Rough figures, taken from calculations and perturbed at random

Compound, Symmetry, System, Functional, Remark, Result
zinc-blende SiGe, F-43m, "B on Si's site next to Sn on Ge's site, an ordered alloy", approximate hybrid DFT (HSE06), B_Si–Sn_Ge(-1) can rearrange into a lower defect; B_Si(-1) can rearrange into a lower defect; Sn_Ge(0) can rearrange into a lower defect, pair binding energy for Fermi level at the valence band maximum (isolated defects minus complex) 0.43 eV
diamond (carbon), -, As_C–v_C complex, approximate hybrid DFT (HSE06), -, pair binding energy for As_C[+1] + v_C[−2] ⇌ (As_C-v_C)[−1] (isolated defects minus complex) 10.42 eV
AlN (aluminium nitride), -, Be_Al–Zr_Al complex, approximate hybrid DFT (HSE06), -, pair binding energy for Be_Al[−1] + Zr_Al[+1] ⇌ (Be_Al-Zr_Al)[0] (isolated defects minus complex) 0.75 eV
GaAs (gallium monoarsenide), -, Cu_Ga–Zn_Ga complex, approximate hybrid DFT (HSE06), -, pair binding energy for Cu_Ga[0] + Zn_Ga[−1] ⇌ (Cu_Ga-Zn_Ga)[−1] (isolated defects minus complex) 0.42 eV
bixbyite In2O3, Ia-3, Ga on In's site next to interstitial F, approximate hybrid DFT (HSE06), Ga_In–F_i can rearrange into a lower defect; F_i can rearrange into a lower defect, pair binding energy for Ga_In[0] + F_i[0] ⇌ (Ga_In-F_i)[0] (isolated defects minus complex) 0.02 eV
GaN (gallium mononitride), -, Cd_Ga–Fe_Ga complex, approximate hybrid DFT (HSE06), -, pair binding energy for Cd_Ga[−1] + Fe_Ga[0] ⇌ (Cd_Ga-Fe_Ga)[−1] (isolated defects minus complex) -0.17 eV
InGaZnO4 (indium gallium zinc oxide), "P2/m, #10", "Zn_Ga–Zn_Ga complex, ordered arrangement of the alloy atoms", approximate hybrid DFT (HSE06), -, pair binding energy for Fermi level at the valence band maximum (isolated defects minus complex) 0.42 eV
HfO2, Pca21, C on O's site next to Si on Hf's site, approximate hybrid DFT (HSE06), -, pair binding energy for C_O[+1] + Si_Hf[0] ⇌ (C_O-Si_Hf)[+1] (isolated defects minus complex) 2.81 eV
4H-SiC, P63mc, "vanadium (V, which isn't a vacancy) on Si's site next to interstitial C", approximate hybrid DFT (HSE06), -, pair binding energy for neutral pair from neutral constituents (isolated defects minus complex) 2.44 eV
monoclinic zirconium oxide, -, C_O–La_Zr complex, approximate hybrid DFT (HSE06), -, pair binding energy for Fermi level in the middle of the gap (isolated defects minus complex) 0.91 eV
Si (elemental silicon), -, B_Si–O_i complex, approximate hybrid DFT (HSE06), -, pair binding energy for Fermi level at the valence band maximum (isolated defects minus complex) 0.17 eV
alpha-quartz silicon(IV) oxide, -, As_Si–Ge_Si complex, approximate hybrid DFT (HSE06), -, pair binding energy for Fermi level in the middle of the gap (isolated defects minus complex) 0.22 eV
ZnO (zinc monoxide), -, Al_Zn–Cl_O complex, approximate hybrid DFT (HSE06), -, pair binding energy for Fermi level in the middle of the gap (isolated defects minus complex) -0.94 eV
monoclinic gallia, -, C_O–C_O complex, approximate hybrid DFT (HSE06), -, pair binding energy for neutral pair from neutral constituents (isolated defects minus complex) 2.39 eV
β-Si3N4, P63/m, Ge on Si's site next to Hf on Si's site, approximate hybrid DFT (HSE06), -, pair binding energy for Ge_Si[−2] + Hf_Si[0] ⇌ (Ge_Si-Hf_Si)[−2] (isolated defects minus complex) 0.81 eV
alpha-aluminium oxide, "R-3c, #167", F_O–v_O complex, approximate hybrid DFT (HSE06), F_O–v_O(-2) has rearranged away from the named sites, pair binding energy for F_O[−1] + v_O[−1] ⇌ (F_O-v_O)[−2] (isolated defects minus complex) 1.53 eV
AlAs (aluminium arsenide), -, Si_Al–Te_As complex, approximate hybrid DFT (HSE06), -, pair binding energy for Si_Al[+1] + Te_As[+1] ⇌ (Si_Al-Te_As)[+2] (isolated defects minus complex) -0.56 eV
BN, F-43m, C on N's site next to Mg on B's site, approximate hybrid DFT (HSE06), -, pair binding energy for C_N[−1] + Mg_B[−1] ⇌ (C_N-Mg_B)[−2] (isolated defects minus complex) -2.32 eV
HfZrO4 (hafnium zirconate), "Pc, #7", "Sr_Hf–Y_Zr complex, ordered arrangement of the alloy atoms", approximate hybrid DFT (HSE06), the host may rearrange around Sr_Hf–Y_Zr(0), pair binding energy for neutral pair from neutral constituents (isolated defects minus complex) -0.19 eV
rhombohedral lanthanum aluminum oxide, -, N_O–v_La complex, approximate hybrid DFT (HSE06), -, pair binding energy for N_O[−1] + v_La[−3] ⇌ (N_O-v_La)[−4] (isolated defects minus complex) -0.84 eV
cubic Y2O3, Ia-3, Zr on Y's site next to a vacancy of Y, approximate hybrid DFT (HSE06), -, pair binding energy for Fermi level at the conduction band minimum (isolated defects minus complex) 0.52 eV
Cu2O (dicopper oxide), "Pn-3m, #224", Mg_Cu–N_O complex, approximate hybrid DFT (HSE06), Mg_Cu–N_O(0) has rearranged away from the named sites, pair binding energy for Fermi level in the middle of the gap (isolated defects minus complex) 1.51 eV
cassiterite (tin(IV) oxide), -, Zn_Sn–H_i complex, approximate hybrid DFT (HSE06), -, pair binding energy for Zn_Sn[−2] + H_i[+1] ⇌ (Zn_Sn-H_i)[−1] (isolated defects minus complex) 0.97 eV
ZnTe (zinc telluride), -, Al_Zn–v_Te complex, approximate hybrid DFT (HSE06), the host may rearrange around Al_Zn–v_Te(-1); Al_Zn–v_Te can rearrange into a lower defect; v_Te can rearrange into a lower defect, pair binding energy for Fermi level at the conduction band minimum (isolated defects minus complex) 1.95 eV